Output of a DFT surrogate for real and hypothetical materials.

amorphous Co74P26 / ML-r²SCAN (remark: a learned potential made the glass) / density: 7.91 g/cm³